A fitted model's guesses (not first-principles results).

β-Al₁.₂₅In₀.₂₅Ga₀.₅O₃/β-AlₓIn₁₋ₓGaO₃ (x = 0.75) heterojunction (substrate: β-Ga₂O₃(010)); an ML model of a dielectric-dependent hybrid + spin-orbit coupling (remark: this method failed a lab check); Ev(first layer) - Ev(second layer): -0.16 eV
hexagonal Ta₅Ge₃P (P6₃/mcm); ML-r²SCAN+rVV10; estimated bandgap: 0.00 eV
Ni(111) on top of BeO(101̄0) (wurtzite type); ML-r²SCAN+rVV10 (remark: this method failed a lab check); interface separation energy: 0.93 J/m²
amorphous silicon aluminum tantalum oxynitride (Si₀.₆Al₀.₂₉Ta₀.₁₁O₁.₂₉₆N₀.₄₀₉); an ML model of a learned potential; mass per unit volume: 3.29 g/cm^3
a-Sc₀.₃₁Mg₀.₃₁Si₀.₂₄Ta₀.₁₄Ox; ML-r2SCAN (remark: a learned potential made the glass); ΔE_form: -3.16 eV per atom
monoclinic Nb₄CoSr₂₃O₃₂ (Cm); ML-r2SCAN; CBM effective mass: 4.4 m_e
BiGaO₃(001) (Pcca)/ZrO₂(100) (P4₂/nmc) heterojunction; ML-r²SCAN+rVV10 with HSE06 band edges; Ev(film) - Ev(substrate): 0.79 eV
amorphous lanthanum titanium silicon tantalum oxynitride (La₀.₃₅Ti₀.₂₅Si₀.₂₃Ta₀.₁₇O₁.₃₈₉N₀.₃₄₇); ML-r2SCAN (remark: a learned potential made the glass); ΔE_form: -2.85 eV per atom